Surrogate-model predictions

Q: What does estimated HSE06 give for the Mo_Sc substitutional defect with Zr substituting for Sc as its nearest neighbour in cubic Sc2O3 (remark: shallow levels aren't counted)?
A: The (-1/-2) level measured from the valence band maximum is 5.36 eV.

Task: estimate the ML-estimated HSE06 result for O on C's site next to Re on Si's site in 3C-SiC in F-43m (remark: shallow levels aren't counted).
Answer: position of the +1/0 level above the VBM 2.02 eV

Q: What does estimated HSE06 give for Cl on O's site next to Nb on Si's site in zircon-type ZrSiO4 (remark: shallow levels aren't counted)?
A: The E(0/-1) − E_VBM is 5.85 eV.

Task: estimate the ML-estimated HSE06 result for a complex of Al substituting for Ga and a single Co interstitial at nearest-neighbour separation in wurtzite GaN (remark: shallow levels aren't counted).
Answer: thermodynamic charge transition level (+3/+2) from the valence band 0.08 eV

Q: What does estimated HSE06 give for the Mo_Ge-C_i complex in α-quartz GeO2 (remark: shallow levels aren't counted)?
A: The +4/+2 thermodynamic level (from VBM) is 1.32 eV.

Q: What does ML-HSE06 give for the Mg_Al-Ni_i pair in wurtzite AlN (remark: shallow levels aren't counted)?
A: The 0/-1 ionization level above the VBM is 3.27 eV.

Task: estimate the estimated HSE06 result for N substituting for O next to Y on the Zr site in Hf0.5Zr0.5O2 in hafnia's polar orthorhombic form, with Hf and Zr in alternate (001) planes (remark: shallow levels aren't counted).
Answer: +1/0 charge-state transition energy above the VBM 1.97 eV

Task: estimate the ML-estimated HSE06 result for a Cr interstitial paired with a H_i interstitial in monoclinic HfO2 in P21/c (remark: shallow levels aren't counted).
Answer: location of ε(0/-1) above the valence band edge 4.29 eV

Q: What does surrogate HSE06 give for an interstitial Mn atom and a single Si atom replacing Zn side by side in wurtzite ZnO in P63mc (remark: shallow levels aren't counted)?
A: The ε(+4/+3) − E_V is 0.97 eV.

Q: What does estimated HSE06 give for sulfur on the oxygen site paired with a scandium atom occupying a gallium site in β-Ga2O3 (remark: shallow levels aren't counted)?
A: The transition level above valence band (+2/0) is 1.65 eV.

Q: What does ML-HSE06 give for the nearest-neighbour configuration of a single C atom replacing O and a single Si atom replacing Al in θ-Al2O3 (remark: shallow levels aren't counted)?
A: The (+3/+1) level measured from the valence band maximum is 1.54 eV.

Q: What does estimated HSE06 give for an As atom occupying a C site next to a N_i interstitial in cubic diamond (C) (remark: shallow levels aren't counted)?
A: The thermodynamic charge transition level (+1/0) from the valence band is 1.79 eV.

Task: estimate the ML-predicted HSE06 result for Li on Zr's site next to Ti on Zr's site in monoclinic ZrO2 (remark: shallow levels aren't counted).
Answer: ε(-1/-3) above the valence band maximum 1.74 eV

Task: estimate the ML-HSE06 result for the 1NN complex of the Sn-on-Zn substitution with In occupying one Zn site in zinc-blende ZnSe in F-43m (remark: shallow levels aren't counted).
Answer: +3/+1 ionization level above the VBM 1.22 eV

Task: estimate the ML-estimated HSE06 result for Ca on Ti's site next to Na on Sr's site in tetragonal SrTiO3 in I4/mcm (remark: shallow levels aren't counted).
Answer: E(0/-1) − E_VBM 0.49 eV

Task: estimate the ML-estimated HSE06 result for silver at a silicon site next to a cobalt atom at an interstitial site in silicon (remark: shallow levels aren't counted).
Answer: 0/-1 charge-state transition energy above the VBM 0.8 eV

Task: estimate the ML-HSE06 result for a nearest-neighbor pair of a Ge interstitial and interstitial Cu in SiGe, ordered as zinc blende (the real alloy is random) (remark: shallow levels aren't counted).
Answer: +3/+1 level, VBM-referenced 0.05 eV

Task: estimate the ML-predicted HSE06 result for an extra, interstitial Ti atom beside a Sn atom occupying a Ti site in anatase TiO2 (remark: shallow levels aren't counted).
Answer: ε(+3/+2) − E_V 3.33 eV

Q: What does surrogate HSE06 give for the first-neighbour pair formed by one Zr atom in place of a host Si atom and an extra Cr atom between lattice sites in β-Si3N4 in P63/m (remark: shallow levels aren't counted)?
A: The energy of the +1/0 transition above the valence band top is 3.16 eV.

Task: estimate the surrogate HSE06 result for a Be interstitial paired with a Na atom at an interstitial site in α-quartz SiO2 (remark: shallow levels aren't counted).
Answer: ε(+3/+1) above the valence band maximum 3.75 eV

Q: What does ML-estimated HSE06 give for a complex of Fe on the Mg sublattice and Sb occupying one Mg site at nearest-neighbour separation in rock-salt MgO (remark: shallow levels aren't counted)?
A: The location of ε(-1/-2) above the valence band edge is 6.29 eV.

Q: What does surrogate HSE06 give for the nearest-neighbour configuration of a single Fe interstitial and substitutional Si on the As site in zinc-blende GaAs (remark: shallow levels aren't counted)?
A: The thermodynamic charge transition level (0/-1) from the valence band is 1.14 eV.

Q: What does ML-HSE06 give for As on Cd's site next to interstitial Be in zinc-blende CdTe in F-43m (remark: shallow levels aren't counted)?
A: The transition level for +3/+1 relative to the VBM is 0.33 eV.

Q: What does ML-estimated HSE06 give for Hf on Zn's site next to Ta on Zn's site in cubic ZnTe (remark: shallow levels aren't counted)?
A: The transition level above valence band (+2/+1) is 1.11 eV.